Estimated by a model fitted to DFT

We ran ML-HSE on the (K(Ge)–Mn(i)) defect complex in rutile germanium(IV) oxide in P42/mnm (remark: shallow levels aren't counted) and found that its transition level above valence band (+3/+2) is 0.13 eV.
When the (Te(O)–H(i)) defect complex in zincite (zinc monoxide) is calculated with ML-predicted HSE (remark: shallow levels aren't counted), the transition level below conduction band (+2/+1) is 2.52 eV.
We ran surrogate HSE on the (Sr(Hf)–V(Hf)) defect complex in HfZrO4 (hafnium zirconate) in Pc (modeled as an ordered alloy) (remark: shallow levels aren't counted) and found that its transition level above valence band (-2/-4) is 2.05 eV.
When Si(i) migration in rutile titanium(IV) oxide (doubly positive) is calculated with estimated r²SCAN, the migration barrier is 0.99 eV.